A fitted model's guesses for real and hypothetical materials

R-3m RbLuO2(10-14) on P63/mmc MoSe2(0001), fit 2 / ML-r2SCAN+rVV10 with HSE06 band edges / band offset VBM(film) − VBM(substrate): -0.04 eV
rhombohedral Al₂CS [No. 166] / ML-HSE06 with spin-orbit coupling where it matters, over all directions / conduction-band effective mass: 0.46 mₑ